{"compound": "Ag/AlGaN2 (000-1) contact", "method": "ML-r²SCAN with HSE06 band edges", "remark": "this method failed a lab check", "Schottky barrier to the conduction band [eV]": 3.32}
{"compound": "Ta on AlGaN2(0001)", "method": "ML-r²SCAN with HSE06 band edges", "remark": "this method failed a lab check", "Schottky barrier to the conduction band [eV]": 1.23}